Machine-learning estimates, not calculations

| formula | symmetry | case | method | result |
|---|---|---|---|---|
| zinc-blende AsGa | - | interstitial vanadium atom adjacent to substitutional tantalum on the gallium site | ML-hybrid DFT (HSE06) | pair binding energy (Fermi level at the valence band maximum, positive if bound) -0.78 eV |
| diamond cubic Si | - | Fe(i)–Cu(i) complex | ML-predicted hybrid DFT (HSE06) | pair binding energy (neutral pair from neutral constituents, positive if bound) 0.42 eV |
| hexagonal La2O3 | No. 164 | Ni(La)–B(La) complex | surrogate hybrid DFT (HSE06) | pair binding energy ((B(La)–Ni(La))[+1] from B(La)[0] + Ni(La)[+1], positive if bound) 0.69 eV |
| rutile GeO2 | P42/mnm | Li on Ge's site next to interstitial F | ML-estimated hybrid DFT (HSE06) | pair binding energy ((Li(Ge)–F(i))[-3] from Li(Ge)[-2] + F(i)[-1], positive if bound) 0.46 eV |